Estimates for ideal, clean interfaces

According to ML-predicted r2SCAN+rVV10, a Sc(0001)/TiB(210) stack (remark: this method has passed no lab check, and failed one on pairs that react) has a reversible work per unit area to separate the interface into two free surfaces of 3.29 J m-2. At the ML-predicted r2SCAN+rVV10 level, R-3m KLaO2(10-14) on P4/mbm RbAlF4(001) shows a work per unit area to separate the interface into two free surfaces of 0.31 J m-2. At the ML-predicted r2SCAN+rVV10 level, BaTiO$_3$(110) [P4mm] grown on CuI(100) [F$\bar{4}$3m] shows a work per unit area to separate the interface into two free surfaces of 0.49 J m-2. According to ML-predicted r2SCAN+rVV10, FeNi$_3$(111) [Pm$\bar{3}$m] grown on Bi$_2$Te$_3$(0001) [R$\bar{3}$m] (remark: this method failed a lab check: work of separation) has a work per unit area to separate the interface into two free surfaces of 1.45 J m-2. At the ML-predicted r2SCAN+rVV10 level, Sc$_2$C(0001) [P$\bar{3}$m1] grown on Cu$_2$HgGeS$_4$(103) [I$\bar{4}$2m] (remark: this method failed a lab check: work of separation) shows a work per unit area to separate the interface into two free surfaces of 3.21 J m-2. At the ML-predicted r2SCAN+rVV10 level, Fd-3m LaRu2(100) on P63/mmc Cd(0001) shows a work per unit area to separate the interface into two free surfaces of 2.12 J m-2. At the ML-predicted r2SCAN+rVV10 level, I4/mcm TlInSe2(100) on I-42m Ag2BaGeS4(100) shows a work per unit area to separate the interface into two free surfaces of 0.67 J m-2. According to ML-predicted r2SCAN+rVV10, C(0001) [P6$_3$/mmc] grown on IrO$_2$(101) [P4$_2$/mnm] has a work per unit area to separate the interface into two free surfaces of 0.42 J m-2. According to ML-predicted r2SCAN+rVV10, Ag(111) on SrMoO3(110) (cubic perovskite structure) (remark: this method has passed no lab check, and failed one on pairs that react) has a reversible work per unit area to separate the interface into two free surfaces of 1.01 J m-2. At the ML-predicted r2SCAN+rVV10 level, HfRu(110) [Pm$\bar{3}$m] grown on Ga$_2$AsP(100) [P$\bar{4}$m2] [zincblende (110)] (remark: this method failed a lab check: work of separation) shows a work per unit area to separate the interface into two free surfaces of 2.77 J m-2. At the ML-predicted r2SCAN+rVV10 level, Ta$_2$GaC(0001) [P6$_3$/mmc] grown on ThOTe(001) [P4/nmm] (remark: this method failed a lab check: work of separation) shows a work per unit area to separate the interface into two free surfaces of 1.48 J m-2. According to ML-predicted r2SCAN+rVV10, IrGe$_4$(10$\bar{1}$1) [P3$_1$21] grown on Sr$_2$Ta$_2$O$_7$(010) [Cmcm] (remark: this method failed a lab check: work of separation) has a work per unit area to separate the interface into two free surfaces of 0.54 J m-2. According to ML-predicted r2SCAN+rVV10, SrMoO$_4$(001) [I4$_1$/a] grown on Bi$_2$S$_3$(100) [Pnma] has a work per unit area to separate the interface into two free surfaces of 0.33 J m-2. At the ML-predicted r2SCAN+rVV10 level, Pnma TiB(001) on P-3m1 CaMg2Sb2(0001) (remark: this method failed a lab check: work of separation) shows a work per unit area to separate the interface into two free surfaces of 1.84 J m-2. At the ML-predicted r2SCAN+rVV10 level, YAg(111) [Pm$\bar{3}$m] grown on TaMoN(001) [P4/nmm] shows a work per unit area to separate the interface into two free surfaces of 1.74 J m-2. At the ML-predicted r2SCAN+rVV10 level, HfSi(210) [Pnma] grown on BiGaO$_3$(100) [Pcca] (remark: this method failed a lab check: work of separation) shows a work per unit area to separate the interface into two free surfaces of 1.93 J m-2. At the ML-predicted r2SCAN+rVV10 level, BaPd(111) [Cmcm] grown on Ni$_3$N(11$\bar{2}$1) [P6$_3$22] shows a work per unit area to separate the interface into two free surfaces of 2.35 J m-2. At the ML-predicted r2SCAN+rVV10 level, Cmcm HfSi2(021) on Pm-3m SrHg(110) shows a work per unit area to separate the interface into two free surfaces of 1.77 J m-2. According to ML-predicted r2SCAN+rVV10, Ni$_3$C(10$\bar{1}$4) [R$\bar{3}$c] grown on ZrIr$_3$(110) [Pm$\bar{3}$m] has a work per unit area to separate the interface into two free surfaces of 4.59 J m-2. According to ML-predicted r2SCAN+rVV10, YCu$_5$(0001) [P6/mmm] grown on NbSe$_2$(0001) [P6$_3$/mmc] has a work per unit area to separate the interface into two free surfaces of 2.06 J m-2. At the ML-predicted r2SCAN+rVV10 level, Pm-3m TiRu(110) on I4/mmm VNi3(112) shows a work per unit area to separate the interface into two free surfaces of 5.16 J m-2. At the ML-predicted r2SCAN+rVV10 level, a CuAu(101)/VSi$_2$(0001) stack (remark: this method has passed no lab check, and failed one on pairs that react) shows a reversible work per unit area to separate the interface into two free surfaces of 2.91 J m-2. At the ML-predicted r2SCAN+rVV10 level, TiSe(10$\bar{1}$0) [P6$_3$/mmc] grown on AgAlSe$_2$(110) [I$\bar{4}$2d] (remark: this method failed a lab check: work of separation) shows a work per unit area to separate the interface into two free surfaces of 0.58 J m-2. According to ML-predicted r2SCAN+rVV10, Pnma Mg2SiO4(100) on P4/nmm BiOF(001) has a work per unit area to separate the interface into two free surfaces of 0.82 J m-2.